Properties predicted by machine learning for known or invented materials (not first-principles results).

When (TiO2)0.509(B2O3)0.137(SiO2)0.248(Al2O3)0.106 glass is calculated with ML-r2SCAN+rVV10 (remark: a learned potential made the glass), the elastic modulus is 81 GPa.
We ran ML-r2SCAN+rVV10 with HSE06 band edges on AgMg(110) on LaScO3(010) and found that its n-type SBH is 2.33 eV.
When Mg2ZnCd3S6 (I4/mmm, no. 139) (at 300 K) is calculated with ML-r2SCAN, the lattice contribution to thermal conductivity in the isotopically pure limit is 2.27 W/(m K).
When Ag(C6H4N2)2(NO3) (C2, no. 5) is calculated with ML-r2SCAN+rVV10, the effective hole mass is 5.2 m0.
We ran ML-r2SCAN+rVV10 on amorphous Mo66Zr19Y15 oxide (remark: a learned potential made the glass) and found that its energy of formation is -2.74 eV/atom.
When Na2LaSn (F-43m, no. 216) is calculated with ML-r2SCAN+rVV10, the compression modulus is 31.6 GPa.
When Hg and Cd on each other's sites in HgCdTe2 (I-42d) (charge: 0) is calculated with ML-r2SCAN+rVV10, the formation energy of a pair of neighbouring anti-site defects is 0.07 eV.
We ran ML-RPBE on a (001) slab of RuFe2Ge3 (Cmmm, no. 65) and found that its OOH adsorption energy (RPBE) is 3.37 eV.